hexagonal Rh$_{3}$Cu (space group P$\bar{6}$2m) | ML-DFT (r2SCAN) | R at λ = 633 nm: 77.6 %
monoclinic SrRh$_{3}$Bi$_{2}$ (space group P2$_{1}$/m) | ML-DFT (r2SCAN) | R at λ = 633 nm: 53.1 %
tetragonal Sr$_{4}$RuAu (space group P4/mmm) | ML-DFT (r2SCAN) | R at λ = 633 nm: 58.3 %
orthorhombic ZrMn$_{6}$Al$_{2}$Ag$_{4}$ (space group Imm2) | ML-DFT (r2SCAN) | R at λ = 633 nm: 57.0 %
cubic Cr$_{2}$BiZn (space group Fm$\bar{3}$m) | ML-DFT (r2SCAN) | R at λ = 633 nm: 48.7 %
orthorhombic Ca$_{3}$Ta$_{4}$In$_{2}$Ga$_{6}$Pt$_{8}$ (space group Pbam) | ML-DFT (r2SCAN) | R at λ = 633 nm: 51.8 %
tetragonal Y$_{5}$AgSi$_{2}$ (space group I4/mcm) | ML-DFT (r2SCAN) | R at λ = 633 nm: 52.8 %
tetragonal Ca$_{4}$Y$_{3}$Zn$_{3}$Ga$_{14}$Cu$_{14}$ (space group P4/mmm) | ML-DFT (r2SCAN) | R at λ = 633 nm: 65.4 %
La2YMg9 (space group R-3m) | ML-DFT (r2SCAN) | R at λ = 633 nm: 63.8 %
orthorhombic ScRh$_{7}$P$_{5}$ (space group Imm2) | ML-DFT (r2SCAN) | R at λ = 633 nm: 50.4 %
monoclinic Sb$_{6}$BSe$_{5}$ (space group C2/m) | ML-DFT (r2SCAN) | R at λ = 633 nm: 52.5 %
monoclinic Ag$_{2}$ZnAl (space group Cm) | ML-DFT (r2SCAN) | R at λ = 633 nm: 67.3 %
orthorhombic Ga$_{5}$Al (space group Cmmm) | ML-DFT (r2SCAN) | R at λ = 633 nm: 92.3 %
Sc3Zn5 (space group Im-3m) | ML-DFT (r2SCAN) | R at λ = 633 nm: 56.0 %
orthorhombic Nb$_{4}$Fe$_{4}$Co$_{7}$Ir (space group Cmme) | ML-DFT (r2SCAN) | R at λ = 633 nm: 58.6 %
orthorhombic CaIrBi$_{2}$ (space group Cmcm) | ML-r²SCAN+rVV10 | R at λ = 633 nm: 49.7 %